Formula  Symmetry  Case  Method  Remark  Formation energy of the defect with the Fermi level at mid-gap, under growth conditions that favour it [eV]
orthorhombic Bi₂Mg₁₀Te₇  Cmc2₁, orthorhombic  Zn incorporated on the Mg sublattice (Zn(Mg))  an ML model of the study of a defect (r2SCAN+rVV10, against HSE06's band edges)  further charges may be stable  0.24